# Learned estimates of DFT results for real and hypothetical materials (not simulated directly)

When amorphous Co0.82Nb0.02B0.16 is calculated with ML-DFT-r2SCAN (remark: a learned potential made the glass), the mass density ρm is 8.52 g/cc.
We ran ML-r²SCAN+rVV10 on amorphous As14Te37S49 (remark: a learned potential made the glass) and found that its mass density ρm is 4.08 g/cc.
When amorphous B0.66Si0.22P0.12O1.73 is calculated with ML-r²SCAN+rVV10 (remark: a learned potential made the glass), the mass density ρm is 2.06 g/cc.
When amorphous W0.68Zr0.17Mg0.15 is calculated with ML-DFT-r2SCAN (remark: a learned potential made the glass), the mass density ρm is 13.35 g/cc.
We ran ML-r²SCAN+rVV10 on non-crystalline Si24.3In10.9O64.9 (remark: a learned potential made the glass) and found that its mass density ρm is 3.53 g/cc.
When amorphous Ag0.39As0.06Se0.55 is calculated with ML-r²SCAN+rVV10 (remark: a learned potential made the glass), the mass density ρm is 6.52 g/cc.
When amorphous AlSiOxNy (Al:Si = 57:43, O:N = 78:22) is calculated with ML-r²SCAN+rVV10 (remark: a learned potential made the glass), the mass density ρm is 2.90 g/cc.
When amorphous Si53Li24Zr18B5 oxide is calculated with ML-r²SCAN+rVV10 (remark: a learned potential made the glass), the mass density ρm is 2.88 g/cc.
When amorphous Co0.52Hf0.21B0.27 is calculated with ML-DFT-r2SCAN (remark: a learned potential made the glass), the mass density ρm is 10.45 g/cc.
When amorphous La70Co25Y5 oxynitride with 62% N is calculated with ML-r²SCAN+rVV10 (remark: a learned potential made the glass), the mass density ρm is 6.10 g/cc.
When amorphous Ta44Zr35La21 oxide is calculated with ML-r²SCAN+rVV10 (remark: a learned potential made the glass), the mass density ρm is 6.87 g/cc.
We ran ML-DFT-r2SCAN on amorphous Co0.84Zn0.03B0.13 (remark: a learned potential made the glass) and found that its mass density ρm is 8.56 g/cc.
When amorphous Co0.43B0.16P0.41 is calculated with ML-DFT-r2SCAN (remark: a learned potential made the glass), the mass density ρm is 5.80 g/cc.
When amorphous SiBOxNy (Si:B = 75:25, O:N = 94:6) is calculated with ML-r²SCAN+rVV10 (remark: a learned potential made the glass), the mass density ρm is 2.15 g/cc.
When amorphous Al35Zn23Se22In20 oxide is calculated with ML-r²SCAN+rVV10 (remark: a learned potential made the glass), the mass density ρm is 4.79 g/cc.
When amorphous AlBOxNy (Al:B = 85:15, O:N = 87:13) is calculated with ML-r²SCAN+rVV10 (remark: a learned potential made the glass), the mass density ρm is 2.99 g/cc.